Formula; Space group; Theory; Fröhlich coupling constant α for electrons
trigonal NiGe2(CN)6; P-3, No. 147; ML-r2SCAN+rVV10 and r2SCAN; 3.02
monoclinic ordered Rb0.5Na0.5AuF4; Cm, No. 8; ML-r²SCAN; 10.7
rhombohedral Fr3Er2Br9; R-3c, No. 167; ML-r2SCAN+rVV10 and r2SCAN; 6.8
tetragonal RaMg2RuH8; P42/mmc, No. 131; ML-r²SCAN; 2.22
orthorhombic SrCu2GeS4; I222, No. 23; ML-r2SCAN+rVV10 and r2SCAN; 1.21
RbMgBr3; P63/mmc; ML-r2SCAN+rVV10 and r2SCAN; 3.29
tetragonal MgAl2SnN4; I-42m, No. 121; ML-r²SCAN; 0.56
rhombohedral Sr6MgHf(BO3)6; R-3, No. 148; ML-r²SCAN; 5.2
triclinic ErZnGe2SeS3F7; P-1, No. 2; ML-r²SCAN; 3.61
triclinic RbLiPbO3; P-1, No. 2; ML-r²SCAN; 2.23
tetragonal AcKOTe; P4/nmm, No. 129; ML-r²SCAN; 2.17
Na4Gd3Si3O12F; P-43n; ML-r²SCAN; 4.5
orthorhombic calcium tetraborate; Pmn21, No. 31; ML-r²SCAN; 5.6
monoclinic Li3BaSb2; C2/m, No. 12; ML-r2SCAN+rVV10 and r2SCAN; 0.92
monoclinic Ag3TcF7; Cm, No. 8; ML-r²SCAN; 4.6
monoclinic Sr10Mn2Sn3O18; P21/c, No. 14; ML-r²SCAN; 2.09
monoclinic PbLaY3Ge3O13; Cc, No. 9; ML-r²SCAN; 4.1
rhombohedral ZrSnO3; R-3, No. 148; ML-r2SCAN+rVV10 and r2SCAN; 2.53
Eu3B2As4H24; R-3c; ML-r²SCAN; 2.86
cubic Rb2Ca2(CO3)3; I213, No. 199; ML-r²SCAN; 4.4
orthorhombic Ra14Sr8TiO24; Immm, No. 71; ML-r²SCAN; 3.22
triclinic Bi7Nb3O18; P1, No. 1; ML-r²SCAN; 3.18
monoclinic SrHo2CaO5; C2, No. 5; ML-r²SCAN; 2.64
BaZr4(PO4)6; R-3; ML-r²SCAN; 11.0
monoclinic Ga(OH)2Cl; P21/m, No. 11; ML-r2SCAN+rVV10 and r2SCAN; 1.99
triclinic Cd2GaSn2P5; P-1, No. 2; ML-r2SCAN+rVV10 and r2SCAN; 0.111
monoclinic Sr2ErSbO6; P21/c, No. 14; ML-r²SCAN; 2.13
tetragonal HgAu2F8; P4/mcc, No. 124; ML-r²SCAN; 3.58
triclinic Y6TiF22; P-1, No. 2; ML-r2SCAN+rVV10 and r2SCAN; 19.8
PbBiO2Cl; Cmcm; ML-r²SCAN; 1.94
rhombohedral K2DyErO4; R-3m, No. 166; ML-r²SCAN; 2.79
glaserite-type Rb3LuV2O8; -; ML-r²SCAN; 5.8